Surrogate-model predictions for possibly hypothetical materials.

ML-r²SCAN+rVV10 predicts that a (100)-oriented Bi2Te2Se surface (Pnma) has an ionisation energy of 5.21 eV.

ML-r²SCAN on a learned potential's paths gives migration of the In interstitial in Mg2In intermetallic (F-43m) (path: the easiest) a diffusion barrier of 0.21 eV.

ML-r2SCAN meta-GGA gives K6AgF12 (potassium silver fluoride) (R-3) a heat of formation of -2.26 eV per atom.

ML-r2SCAN meta-GGA predicts that a (101)-oriented HgGa2GeI4 surface (I-42m) has a surface energy per unit area of 0.08 J m-2.

ML-RPBE predicts that the (130) surface of La3Mg3InCu2Ni3 (Cmcm) has a RPBE-calculated oxygen adsorption energy ΔE_O* of -2.01 eV.

ML-r2SCAN meta-GGA predicts that the (201) surface plane of PtY intermetallic (C2/m) has a CO adsorption energy (r2SCAN) of -1.63 eV.

ML-r²SCAN+rVV10 with HSE06 band edges gives the Co2FeSi(100)/Ba2OTe(001) contact (remark: this method failed a lab check) an Ec − EF at the interface of 0.14 eV.

ML-r2SCAN meta-GGA gives Li3LaAg2W2O12 (P21/c) (at T = 300 K) a κL (isotopically pure) of 2.81 W/m·K.

ML-r²SCAN+rVV10 predicts that amorphous Ga0.66Zn0.34O1.33 (remark: a learned potential made the glass) has a density ρ of 5.27 g/cm3.

ML-HSE06 hybrid DFT gives the (102) surface plane of ZnCuTi4O10 (zinc copper titanium oxide) (P4/ncc) (from the bulk band edges) an ionisation energy of 7.78 eV.

ML-r²SCAN+U predicts that paired Sc-on-Te and Te-on-Sc antisites in YScTeO6 (P-31c) (charge: 0) has an antisite pair formation energy (nearby sites) of 2.60 eV.

ML-HSE06 hybrid DFT predicts that Rb2Cd2Te2Se (C2/m) has an estimated band-gap energy of 2.22 eV.